Approximate values from a learned model for materials that may not exist (not calculations)

We ran an ML model of a dielectric-dependent hybrid with spin–orbit coupling on the BiScO3–PbTiO3 heterointerface (substrate: AgNbO3(001)) (remark: this method failed a lab check) and found that its CBO (PbTiO3 relative to BiScO3) is -0.97 eV.
We ran an ML model of a dielectric-dependent hybrid with spin–orbit coupling on the CaSnxTi1−xO3 (x = 0.25)–PbZrxSn1−xO3 (x = 0.75) heterointerface (substrate: PbHf0.25Ti0.75O3(001)) (remark: this method failed a lab check) and found that its CBO (PbZr0.75Sn0.25O3 relative to CaSn0.25Ti0.75O3) is 0.12 eV.
When the SrZrO3–BiLuO3 heterointerface (substrate: SrTiO3(001)) is calculated with an ML model of a dielectric-dependent hybrid with spin–orbit coupling (remark: this method failed a lab check), the CBO (BiLuO3 relative to SrZrO3) is -0.81 eV.
We ran an ML model of a dielectric-dependent hybrid with spin–orbit coupling on K0.5Na0.5TaO3/SrZr0.75Hf0.25O3 on BaSn0.5Ge0.5O3(001) (remark: this method failed a lab check) and found that its CBO (SrZr0.75Hf0.25O3 relative to K0.5Na0.5TaO3) is 1.88 eV.
When the LaGaO3–AgTaO3 heterointerface (substrate: SrHfO3(001)) is calculated with an ML model of a dielectric-dependent hybrid with spin–orbit coupling (remark: this method failed a lab check), the CBO (AgTaO3 relative to LaGaO3) is -1.43 eV.
We ran an ML model of a dielectric-dependent hybrid with spin–orbit coupling on the β-AlxIn1−xGaO3 (x = 0.5)–β-(AlxGa1−x)2O3 (x = 0.375) heterointerface (substrate: β-In2O3(010)) (remark: this method failed a lab check) and found that its CBO (β-Al0.75Ga1.25O3 relative to β-Al0.5In0.5GaO3) is 0.49 eV.
When the PbTiO3–BaSnxTi1−xO3 (x = 0.25) heterointerface (substrate: SrTiO3(001)) is calculated with an ML model of a dielectric-dependent hybrid with spin–orbit coupling (remark: this method failed a lab check), the CBO (BaSn0.25Ti0.75O3 relative to PbTiO3) is -0.02 eV.
We ran an ML model of a dielectric-dependent hybrid with spin–orbit coupling on La0.5Bi0.5AlO3/NaSbO3 on KTaO3(001) (remark: this method failed a lab check) and found that its CBO (NaSbO3 relative to La0.5Bi0.5AlO3) is -2.08 eV.
When La0.5Bi0.5InO3/Ba0.5Sr0.5Hf0.75Ti0.25O3 on Sr0.5Pb0.5ZrO3(001) is calculated with an ML model of a dielectric-dependent hybrid with spin–orbit coupling (remark: this method failed a lab check), the CBO (Ba0.5Sr0.5Hf0.75Ti0.25O3 relative to La0.5Bi0.5InO3) is -0.29 eV.
We ran an ML model of a dielectric-dependent hybrid with spin–orbit coupling on CaZr0.5Hf0.5O3/Ba0.5Pb0.5HfO3 on PbSnO3(001) (remark: this method failed a lab check) and found that its CBO (Ba0.5Pb0.5HfO3 relative to CaZr0.5Hf0.5O3) is -1.23 eV.
We ran an ML model of a dielectric-dependent hybrid with spin–orbit coupling on the β-(AlxGa1−x)2O3 (x = 0.375)–β-AlGaO3 heterointerface (substrate: β-Al0.25Ga1.75O3(010)) (remark: this method failed a lab check) and found that its CBO (β-AlGaO3 relative to β-Al0.75Ga1.25O3) is 0.31 eV.
When the SrZrxTi1−xO3 (x = 0.5)–YLuO3 heterointerface (substrate: SrTiO3(001)) is calculated with an ML model of a dielectric-dependent hybrid with spin–orbit coupling (remark: this method failed a lab check), the CBO (YLuO3 relative to SrZr0.5Ti0.5O3) is 2.49 eV.
We ran an ML model of a dielectric-dependent hybrid with spin–orbit coupling on the YAlO3–PbSnO3 heterointerface (substrate: CaTiO3(001)) (remark: this method failed a lab check) and found that its CBO (PbSnO3 relative to YAlO3) is -3.11 eV.
When the β-AlxIn1−xGaO3 (x = 0.75)–β-(AlxGa1−x)2O3 (x = 0.25) heterointerface (substrate: β-Al0.25Ga1.75O3(001)) is calculated with an ML model of a dielectric-dependent hybrid with spin–orbit coupling (remark: this method failed a lab check), the CBO (β-Al0.5Ga1.5O3 relative to β-Al0.75In0.25GaO3) is -0.04 eV.
When β-Al1.25In0.5Ga0.25O3/β-Al0.5Ga1.5O3 on β-AlIn0.25Ga0.75O3(−201) is calculated with an ML model of a dielectric-dependent hybrid with spin–orbit coupling (remark: this method failed a lab check), the CBO (β-Al0.5Ga1.5O3 relative to β-Al1.25In0.5Ga0.25O3) is -0.27 eV.
We ran an ML model of a dielectric-dependent hybrid with spin–orbit coupling on the PbZrO3–LaScO3 heterointerface (substrate: BaTiO3(001)) (remark: this method failed a lab check) and found that its CBO (LaScO3 relative to PbZrO3) is 2.22 eV.
When the BaHfxTi1−xO3 (x = 0.75)–CaZrO3 heterointerface (substrate: Ba0.5Pb0.5Hf0.25Sn0.75O3(001)) is calculated with an ML model of a dielectric-dependent hybrid with spin–orbit coupling (remark: this method failed a lab check), the CBO (CaZrO3 relative to BaHf0.75Ti0.25O3) is 1.32 eV.
When the BaHfxTi1−xO3 (x = 0.25)–CaSnO3 heterointerface (substrate: SrSnO3(001)) is calculated with an ML model of a dielectric-dependent hybrid with spin–orbit coupling (remark: this method failed a lab check), the CBO (CaSnO3 relative to BaHf0.25Ti0.75O3) is 0.42 eV.
When the β-(AlxGa1−x)2O3 (x = 0.375)–β-Al1.25In0.5Ga0.25O3 heterointerface (substrate: β-Al1.5Sc0.5O3(010)) is calculated with an ML model of a dielectric-dependent hybrid with spin–orbit coupling (remark: this method failed a lab check), the CBO (β-Al1.25In0.5Ga0.25O3 relative to β-Al0.75Ga1.25O3) is -0.53 eV.
We ran an ML model of a dielectric-dependent hybrid with spin–orbit coupling on the PbZrxTi1−xO3 (x = 0.75)–SrxPb1−xHfO3 (x = 0.5) heterointerface (substrate: Sr0.5Pb0.5Hf0.75Ti0.25O3(001)) (remark: this method failed a lab check) and found that its CBO (Sr0.5Pb0.5HfO3 relative to PbZr0.75Ti0.25O3) is 0.96 eV.
We ran an ML model of a dielectric-dependent hybrid with spin–orbit coupling on β-Al0.5In0.25Ga1.25O3/β-Al0.75Ga1.25O3 on β-Al1.25In0.5Ga0.25O3(−201) (remark: this method failed a lab check) and found that its CBO (β-Al0.75Ga1.25O3 relative to β-Al0.5In0.25Ga1.25O3) is 0.26 eV.
When the KNbxSb1−xO3 (x = 0.25)–AgTaO3 heterointerface (substrate: YGa0.25Lu0.75O3(001)) is calculated with an ML model of a dielectric-dependent hybrid with spin–orbit coupling (remark: this method failed a lab check), the CBO (AgTaO3 relative to KNb0.25Sb0.75O3) is 1.21 eV.
When the PbHfxTi1−xO3 (x = 0.75)–La0.5Y0.5Sc0.75In0.25O3 heterointerface (substrate: Ca0.5Pb0.5HfO3(001)) is calculated with an ML model of a dielectric-dependent hybrid with spin–orbit coupling (remark: this method failed a lab check), the CBO (La0.5Y0.5Sc0.75In0.25O3 relative to PbHf0.75Ti0.25O3) is 2.33 eV.
We ran an ML model of a dielectric-dependent hybrid with spin–orbit coupling on BiGaO3/BiLuO3 on Sr0.5Pb0.5ZrO3(001) (remark: this method failed a lab check) and found that its CBO (BiLuO3 relative to BiGaO3) is 1.00 eV.